Estimates, from a fitted model

Columns: ML-estimated enthalpy of formation [eV atom⁻¹]; ML-estimated Knoop hardness [HV]
SrRu2CO7, -1.7 634
Na3SiCl3O14, -0.8 136
NbAl0.52Cu1.48, -0.22 1058
Si3Sb, 0.04 573
BaP, -1.2 284
NdBr2, -2.0 129
Er2Cl3, -2.1 214
KMgCl3, -2.3 72
LaAl0.42Co4.58, -0.15 464
BiSBr0.95I0.05, -0.56 79
Cs2MoBr6 (Fm-3m), -1.4 99
KTi2NO7, -2.3 335
PrHf2H11, -0.41 500
Mg3I2Br2O7, -1.6 324
OsSi3, -0.18 1130
Na3Er3Al2F18, -3.9 324
CuNa3O5Sb, -1.7 443
La2Pt2O7 (Fd-3m), -2.2 1015
FCl, -0.50 69
KBa2Ge2F13, -3.3 205
HfSeO5, -2.1 520
Sc2Si2Te7, -0.73 204
MnLi2SO5, -2.1 265
PPt, -0.57 862